compound	method	remark	work of separation W_sep [J m⁻²]
Ge(110) grown on InF₃(011̄2)	ML-r2SCAN+rVV10	this method failed a lab check	0.9